Machine-learning estimates, not calculations

Calculations on Fm-3m ScSb(100) on Fm-3m Rh(110) with ML-r2SCAN+rVV10 yield a work of separation of 3.12 J/m².
Calculations on P4/mmm CoPt(100) on I41/amd TiO2(101) with ML-r2SCAN+rVV10 (remark: this method failed a lab check: work of separation) yield a work of separation of 1.51 J/m².
Calculations on a hexagonal YCu<sub>5</sub>(10-10)/trigonal TiSe<sub>2</sub>(0001) junction with ML-r2SCAN+rVV10 yield a work of separation of 1.98 J/m².
Calculations on R-3m PtCoO2(01-12) on P6/mmm CoSn(10-10) with ML-r2SCAN+rVV10 yield a work of separation of 2.2 J/m².
Calculations on a cubic Au(100)/orthorhombic NiSb<sub>2</sub>(110) junction with ML-r2SCAN+rVV10 yield a work of separation of 2.14 J/m².
With ML-r2SCAN+rVV10, we obtain for a hexagonal LaGa<sub>2</sub>(0001)/tetragonal Ni<sub>3</sub>P(101) junction a work of separation of 2.71 J/m².
With ML-r2SCAN+rVV10, we obtain for a trigonal Sb<sub>2</sub>Te(0001)/trigonal Mg<sub>4</sub>Nb<sub>2</sub>O<sub>9</sub>(0001) junction (remark: this method failed a lab check: work of separation) a work of separation of 0.35 J/m².
With ML-r2SCAN+rVV10, we obtain for a cubic NbN(100)/tetragonal In(001) junction a work of separation of 1.09 J/m².
Calculations on a hexagonal TaSi<sub>2</sub>(0001)/cubic LaS(100) junction with ML-r2SCAN+rVV10 yield a work of separation of 2.14 J/m².
Calculations on Re(0001) on C(110) (diamond structure) with ML-r2SCAN+rVV10 (remark: this method failed its lab check) yield a work of separation of 5.39 J/m².
With ML-r2SCAN+rVV10, we obtain for Pm-3m KMgF3(110) on Pm-3m SrTiO3(100) a work of separation of 0.96 J/m².
Calculations on an orthorhombic NiSi(001)/cubic TbZn(100) junction with ML-r2SCAN+rVV10 yield a work of separation of 3.5 J/m².